Estimated by a model fitted to DFT

Formula, Functional, Remark, Work of separation [J/m²]
CsCl-type ErMg (110) on cubic iridium (110), ML-r2SCAN+rVV10, -, 4.9
cubic barium stannate (100) on cubic cesium lead bromide (110), ML-r2SCAN+rVV10, -, 0.5
cubic YIr2 (100) on rhombohedral LiRhO2 (0001), ML-r2SCAN+rVV10, this method failed a lab check: work of separation, 2.1
P6/mmm MgB2(10-11) on C2/c Lu2SiO5(10-1), ML-r2SCAN+rVV10, this method failed a lab check: work of separation, 1.2
tetragonal iron platinum (101) on zinc-blende silver iodide (111)B, ML-r2SCAN+rVV10, this method failed a lab check: work of separation, 1.2
tetragonal molybdenum disilicide (001) on hexagonal Ta2AlC (0001), ML-r2SCAN+rVV10, -, 4.8
D03-ordered triiron aluminide (110) on cubic MgRh2O4 (110), ML-r2SCAN+rVV10, this method failed a lab check: work of separation, 3.6
Fm-3m Ag(110) on R-3m CsICl2(01-12), ML-r2SCAN+rVV10, this method failed a lab check: work of separation, 0.4